Estimates for ideal, clean interfaces

Crystal, Functional, Remark, Work of separation [J/m²]
InBi (001)/hexagonal CdS (10-10) stack, ML-r2SCAN+rVV10, this method failed a lab check: work of separation, 0.3
Pd2Si (0001)/LaBi (100) stack, ML-r2SCAN+rVV10, -, 1.7
NbP (001)/KMgH3 (110) stack, ML-r2SCAN+rVV10, this method failed a lab check: work of separation, 2.2
ZnF2 (100)/LaBr3 (11-20) stack, ML-r2SCAN+rVV10, -, 0.3
P63/mmc AuSn(0001) on P6/mmm YGa2(10-11), ML-r2SCAN+rVV10, -, 2.3
Fd-3m LaRu2(100) on P6/mmm TiB2(10-12), ML-r2SCAN+rVV10, -, 4.3
MgO (100)/InSe (0001) (P-6m2) stack, ML-r2SCAN+rVV10, -, 0.3
BaO (100)/Cu3NbS4 (100) stack, ML-r2SCAN+rVV10, -, 1
TaAs (001)/Ta2C (0001) stack, ML-r2SCAN+rVV10, -, 4.6
Pnma Ni2Ge(001) on R3m KNO3(11-20), ML-r2SCAN+rVV10, this method failed a lab check: work of separation, 0.8
PtSn2 (111)/ScB2 (10-11) stack, ML-r2SCAN+rVV10, -, 1.7
Cmcm YGe(001) on Pm-3m PrMg(110), ML-r2SCAN+rVV10, -, 1.6